Surrogate-model predictions

[ML-predicted HSE] alpha-quartz silica, vacant Si site neighboring K replacing Si (remark: shallow levels aren't counted): (0/−) level relative to the valence band maximum = 2.3 eV
[ML-HSE] zinc-blende ZnSe (F4̄3m), vacant Se site neighboring Hf replacing Zn: pair binding energy (positive means attraction) for neutral pair from neutral constituents = 1.66 eV
[estimated HSE] alpha-gallium nitride, vacant N site neighboring Sb replacing Ga: pair binding energy (positive means attraction) for (Sb_{Ga}–Vac_{N})²⁺ formed from Sb_{Ga}²⁺ + Vac_{N}⁰ = 1.19 eV
[ML-estimated HSE] wurtzite beryllium oxide, Se replacing O neighboring Na replacing Be (remark: shallow levels aren't counted): (−/3−) level relative to the valence band maximum = 9.43 eV